SrGa2O4 in P63, No. 173; ML-DFT-HSE06; low-frequency dielectric constant 11
Ba2MgTeO6 in P-3m1, No. 164; ML-r²SCAN0; low-frequency dielectric constant 14
Ti4B7H15C8N14O6 in P-1; ML-r²SCAN, with HSE06's ε∞; low-frequency dielectric constant 5.9
PbSnF4 in P4/mmm, No. 123; ML-r²SCAN and HSE06; low-frequency dielectric constant 49
CuAlTeSe in Cc, No. 9; ML-DFT-r2SCAN; low-frequency dielectric constant 10
CsCa3Hf3CuS10 in I4mm, No. 107; ML-r²SCAN and r²SCAN+rVV10; low-frequency dielectric constant 22
Ba3In2P4 in C2/c, No. 15; ML-r²SCAN and r²SCAN+rVV10; low-frequency dielectric constant 19
Ca3GeO5 in R3m, No. 160; ML-DFT-r2SCAN; low-frequency dielectric constant 11
Si6Sn3PbAu6S12 in I-43m, No. 217; ML-DFT-r2SCAN; low-frequency dielectric constant 17
Rb3InSb2Te2Se4 in C2/m; ML-DFT-r2SCAN; low-frequency dielectric constant 39
Bi6TiO8(VO4)2 in C2, No. 5; ML-DFT-r2SCAN; low-frequency dielectric constant 36
Ca3Sn3TeSe3S2 in P-3m1; ML-DFT-r2SCAN; low-frequency dielectric constant 66
CuSi2GaP4 in I-42m, No. 121; ML-HSE06+D3; low-frequency dielectric constant 11
LiNiO3 in Pccn, No. 56; ML-r²SCANh; low-frequency dielectric constant 13
K2PaF7 in C2/c, No. 15; ML-DFT-r2SCAN; low-frequency dielectric constant 9
K5Sb5Te2Se3S5 in P21/m; ML-r²SCAN and r²SCAN+rVV10; low-frequency dielectric constant 32